cubic Ca3PbSe4 (Pm-3m) (carriers: holes) was studied in ML-HSE06 with spin-orbit coupling where it matters, averaged at 300 K, over all directions, where its mean hole mass in HSE06 equals 0.14 mₑ. triclinic Cs2Cr2UO9(NO3)2 (P-1) was studied in ML-DFT (r2SCAN), where its hole mass equals 27 m_e.